| Formula | Space group | Case | Method | Remark | Result |
|---|---|---|---|---|---|
| LaCo2Ga | Pmmn | - | ML-r²SCAN | - | ΔH_f -0.25 eV atom⁻¹ |
| Co8 Ga2 Ge12 In1 Tb2 | No. 127 | - | ML-r²SCAN | 4f levels left out | estimated band gap 0.00 eV |
| Li1 Mo2 N3 | No. 166 | (01-12)-oriented surface | ML-r²SCAN | - | surface energy per unit area 2.19 J m-2 |
| InTaO2 | C2/m | (10-1) surface | ML-r²SCAN | - | workfunction 3.76 eV |
| CaO2(001)/rhombohedral MoS2(0001) interface | - | - | ML-r2SCAN+rVV10 with HSE06 band edges | - | VBO (CaO2 relative to MoS2) -0.78 eV |
| TlBiTe2(11-20)/LuNiSb(110) interface | - | - | ML-r2SCAN+rVV10 with HSE06 band edges | - | VBO (TlBiTe2 relative to LuNiSb) -0.64 eV |
| LaZn(100)/Cu2ZnGeS4(110) contact | - | - | ML-r2SCAN+rVV10 with HSE06 band edges | this method failed a lab check | n-type Schottky barrier 0.45 eV |
| Ba1 Cl1 In1 O3 Sr1 | No. 129 | - | ML-HSE | - | estimated band gap 3.65 eV |
| B1 Lu3 O9 Te1 | No. 173 | neutral O vacancy (V_O), at the O-rich extreme | ML-r²SCAN | - | formation enthalpy 2.89 eV |
| MgTi2O5 (magnesium dititanate) | No. 9 | - | ML-r²SCAN | - | static dielectric constant 30.6 |
| Al1 La2 Sn1 | No. 11 | - | ML-r²SCAN | - | ΔH_f -0.71 eV atom⁻¹ |
| As2 N1 Sc6 | No. 187 | - | ML-r²SCAN | - | modulus of elasticity in shear 61 GPa |